Calculated results with some random noise added

crystal & system & functional & kinetic barrier to long-range diffusion (in all three dimensions) [eV] \\
\hline
zinc-blende ZnSe & -1 state of Cl in interstitial configuration & approximate HSE06 & 1.09 \\